These calculated values have been blurred a little, so none is exact

At the approximate HSE level, a complex of a boron-on-silicon substitution and a vacancy on the silicon sublattice in 4H-silicon carbide (remark: B_Si–v_Si can rearrange into a lower defect; v_Si can rearrange into a lower defect) shows a pair binding energy (isolated defects minus complex) for EF = Ev + Eg/2 of 0.02 eV. At the approximate HSE level, a complex of a calcium-on-hafnium substitution and a calcium-on-hafnium substitution in baddeleyite-type hafnium oxide (remark: the host may rearrange around Ca_Hf–Ca_Hf(-2); the host may rearrange around Ca_Hf(0)) shows a pair binding energy (isolated defects minus complex) for Ca_Hf (q = -2) + Ca_Hf (q = 0) → (Ca_Hf-Ca_Hf) (q = -2) of 0.86 eV.